formula  symmetry  method  bulk elastic modulus [GPa]
PbMo2O8  I-4  ML-r2SCAN+U+rVV10  59
FeGaSb2  P-4m2  ML-DFT-r2SCAN  56
Cr2Te  C2/m  ML-DFT-r2SCAN  48.4
Na3VSeS3  R3m  ML-r2SCAN+rVV10  23.6
MnNb2Al4Zn8GaFe4  R3m  ML-DFT-r2SCAN  121
Lu16Se3O21  Pbcn  ML-DFT-r2SCAN  130
HfPd5Al4  P4_2/nnm  ML-DFT-r2SCAN  168
PdCu6Zn  Fm-3m  ML-DFT-r2SCAN  160
Cd5OTe4  I-4  ML-r2SCAN+D4  47.3
Ba4Zr3TiO4  P6_3mc  ML-r2SCAN+rVV10  57
La3CdBi5  P6_3/mcm  ML-DFT-PBEsol  55
Na2CoF5  Pbam  ML-r2SCAN+U+rVV10  57